Properties predicted by machine learning for known or invented materials:

K<sub>3</sub>YAc<sub>2</sub>O<sub>6</sub>(0 1 0) surface (Aem2, orthorhombic) was studied in ML-DFT (r2SCAN), where its surface energy γ equals 0.58 J m⁻².